Values estimated by a neural network for possibly hypothetical materials:

orthorhombic Sc2TaGa2IrRh (Pmmm); ML-r²SCAN; interband ε2 (1.5 eV): 23.6
hexagonal scandium molybdenum carbide (Sc2Mo7C9) (P-6m2); ML-r²SCAN; interband ε2 (1.5 eV): 19.5
tetragonal Sr2Cu4Si3Sb (P-4m2); ML-r²SCAN; interband ε2 (1.5 eV): 12.0
Zn5Ga2Ag5 (P4/mbm); ML-r²SCAN; interband ε2 (1.5 eV): 34.6
hexagonal CaInSn intermetallic (P-6m2); ML-r²SCAN; interband ε2 (1.5 eV): 24.9
orthorhombic NbVZnGa5 intermetallic (Pmm2); ML-r²SCAN; interband ε2 (1.5 eV): 22.9
monoclinic Mn6Co3SiPd2 (Cm); ML-r²SCAN; interband ε2 (1.5 eV): 26.4
hexagonal Fe20Si3B2Au3C6 (P-6m2); ML-r²SCAN; interband ε2 (1.5 eV): 28.1
orthorhombic La6TiInCo2Ni (Immm); ML-r²SCAN; interband ε2 (1.5 eV): 27.3
orthorhombic Pd2Ni5In intermetallic (Pbam); ML-r²SCAN; interband ε2 (1.5 eV): 27.4
CaMgSc4Zn2 (R-3m); ML-r²SCAN; interband ε2 (1.5 eV): 21.5
hexagonal YLaMg2Ni intermetallic (P-6); ML-r²SCAN; interband ε2 (1.5 eV): 22.9
orthorhombic Ni3Zn intermetallic (Cmce); ML-r²SCAN; interband ε2 (1.5 eV): 27.1
tetragonal In10GaSn4 intermetallic (I4/m); ML-r²SCAN; interband ε2 (1.5 eV): 41.7
rhombohedral AgMg2Pd intermetallic (R3m); ML-r²SCAN; interband ε2 (1.5 eV): 5.53
Ba2CuGa (P63/mmc); ML-r2SCAN+rVV10; interband ε2 (1.5 eV): 18.6